Approximate values from a learned model for possibly hypothetical materials.

With ML-r²SCAN, we obtain for (Sc,W)Ox-inserted amorphous SiO2/HfO2 (inserted cations: 75% Sc, 25% W) (remark: a learned potential made the glass; this method failed a lab check; the HfO2 is largely crystalline) a threshold voltage shift ΔVth of -0.12 V. Calculations on NH4AlGeO4 (I-4, no. 82) with ML-r2SCAN, averaged at 300 K, over all directions yield an avg. mh* of 7 m_e.